Estimates for ideal, clean interfaces

ML-predicted r²SCAN+rVV10 predicts that P63mc AlN(11-20) on F-43m SiC(110) has an interfacial work of separation of 2.96 J m-2. ML-predicted r²SCAN+rVV10 predicts that an orthorhombic K2Se3(110)/wurtzite-stannite Cu2MgSiSe4(010) junction has an interfacial work of separation of 0.44 J m-2. ML-predicted r²SCAN+rVV10 gives an orthorhombic PtSi(011)/hexagonal WB2(0001) junction an interfacial work of separation of 4.01 J m-2. ML-predicted r²SCAN+rVV10 gives a hexagonal Mg(0001)/hexagonal Zr(10-11) junction an interfacial work of separation of 2.19 J m-2.